Surrogate-model predictions for known or invented materials (not simulated directly):

Calculations on WRa3O6 (R-3, rhombohedral) with ML-r2SCAN+SOC yield a spin-orbit-induced spin splitting in the valence band of 0.00 meV.
Calculations on Cs2TeCl6(100)/Li2Se(111) with ML-r2SCAN+rVV10 yield a shortest interatomic distance across the interface of 2.47 Å.